Compound & Symmetry & Theory & Cohesive energy of the solid [eV atom⁻¹] \\
\hline
Ir2SiO6 & P21 & ML-r2SCAN & 5.5 \\
Sc3Rh & Pm-3m & ML-r2SCAN & 4.9 \\
La3Hf2Mg2ScB14As4 & R-3m & ML-r2SCAN & 5.8 \\
TaNb2Ga2 & I4/mmm & ML-r2SCAN & 5.7 \\
C22H34N2Mg2O20 & P-1 & ML-r2SCAN+rVV10 & 4.7 \\
Y5Cu2Sb2 & Cmce & ML-r2SCAN+rVV10 & 4.7 \\
RbK2LiCl4 & Cmcm & ML-r2SCAN+rVV10 & 3.4 \\
In4PdPTe2 & P2/m & ML-r2SCAN+rVV10 & 3.3 \\
La2RhIr10 & I4/mmm & ML-r2SCAN & 6.9 \\
Na5Zn23InSiTe6Se22 & P21 & ML-r2SCAN+rVV10 & 3.0 \\
LaSnIn5 & P4/mmm & ML-r2SCAN & 3.0 \\
MgCu47Al6 & P1 & ML-r2SCAN & 3.9 \\
YMn2B6 & Immm & ML-r2SCAN & 5.9 \\
Sc4IrPd2Zn & R-3m & ML-r2SCAN & 5.0 \\
MoIrN & Pnnm & ML-r2SCAN & 6.2 \\
Na6W3Se4N2 & Fm-3m & ML-r2SCAN & 4.0 \\